ML estimates for real and hypothetical materials (not calculations):

Compound, Symmetry, Case, Theory, Result
Sr2LiIO6, Fm-3m, at a temperature of 300 K, ML-DFT (r2SCAN), isotopically pure lattice thermal conductivity 2.63 W/(m K)
Mg2CaBaP2F2, P4/nmm, at a temperature of 300 K, ML-DFT (r2SCAN), isotopically pure lattice thermal conductivity 4.1 W/(m K)
Sn2Ga2Al2TeSe, C2/c, -, ML-r2SCAN+rVV10, mean lattice thermal conductivity with one isotope of each element at 300 K by the Boltzmann equation in r2SCAN 7.9 W/(m K)
NbMnHg2O6, P1, at a temperature of 300 K, ML-r2SCAN+U, isotopically pure lattice thermal conductivity 2.60 W/(m K)
Sn4Pr4Li5O16F, I-4, at a temperature of 300 K, ML-DFT (r2SCAN), isotopically pure lattice thermal conductivity 3.15 W/(m K)
WCoSrBaO6, R3m, at a temperature of 300 K, ML-r2SCAN+U, isotopically pure lattice thermal conductivity 2.74 W/(m K)
TbNaSe2, I4_1/amd, at a temperature of 300 K, ML-DFT (r2SCAN), isotopically pure lattice thermal conductivity 3.6 W/(m K)
LaY3S6, R3, -, ML-DFT (r2SCAN), mean lattice thermal conductivity with one isotope of each element at 300 K by the Boltzmann equation in r2SCAN 3.8 W/(m K)
PaCs3S8, I-42m, temperature: 300, ML-r2SCAN+rVV10, mean lattice thermal conductivity with one isotope of each element at 300 K by the Boltzmann equation in r2SCAN 0.59 W/(m K)
WCoLaO6, P6_322, temperature: 300, ML-DFT (r2SCAN), mean lattice thermal conductivity with one isotope of each element at 300 K by the Boltzmann equation in r2SCAN 5.9 W/(m K)
Zn5Rb2P4, Cmcm, -, ML-r2SCAN+rVV10, mean lattice thermal conductivity with one isotope of each element at 300 K by the Boltzmann equation in r2SCAN 2.30 W/(m K)
PtFeP6, P2/c, -, ML-r2SCAN+rVV10, mean lattice thermal conductivity with one isotope of each element at 300 K by the Boltzmann equation in r2SCAN 26.8 W/(m K)
CuMg2SiAsP2, I-42d, at a temperature of 300 K, ML-DFT (r2SCAN), isotopically pure lattice thermal conductivity 4.5 W/(m K)
VMgBaCl6, P1, at a temperature of 300 K, ML-r2SCAN+U, isotopically pure lattice thermal conductivity 0.94 W/(m K)
MgCa2As2, Cmc2_1, at a temperature of 300 K, ML-r2SCAN+rVV10, isotopically pure lattice thermal conductivity 3.20 W/(m K)
IrScO3, P-1, -, ML-DFT (r2SCAN), mean lattice thermal conductivity with one isotope of each element at 300 K by the Boltzmann equation in r2SCAN 14.3 W/(m K)
MgSb2O6, P4_2/mnm, -, ML-DFT (r2SCAN), mean lattice thermal conductivity with one isotope of each element at 300 K by the Boltzmann equation in r2SCAN 30.6 W/(m K)
NpBaLiSe3, Cmcm, at a temperature of 300 K, ML-DFT (r2SCAN), isotopically pure lattice thermal conductivity 2.33 W/(m K)
Ca2SeO, R-3m, temperature: 300, ML-r2SCAN+rVV10, mean lattice thermal conductivity with one isotope of each element at 300 K by the Boltzmann equation in r2SCAN 7.6 W/(m K)
NaGaSe2O6, I-42d, at a temperature of 300 K, ML-DFT (r2SCAN), isotopically pure lattice thermal conductivity 2.16 W/(m K)
Ca4Nb2O9, R3, at 300 K, ML-DFT (r2SCAN), isotopically pure lattice thermal conductivity 3.7 W/(m K)
Ca3Ru, P6_3mc, at a temperature of 300 K, ML-DFT (r2SCAN), isotopically pure lattice thermal conductivity 2.19 W/(m K)
La2Mo3O12, C2/c, at 300 K, ML-DFT (r2SCAN), isotopically pure lattice thermal conductivity 1.37 W/(m K)
Ga2SrO4, P2_1/m, -, ML-DFT (r2SCAN), mean lattice thermal conductivity with one isotope of each element at 300 K by the Boltzmann equation in r2SCAN 9.0 W/(m K)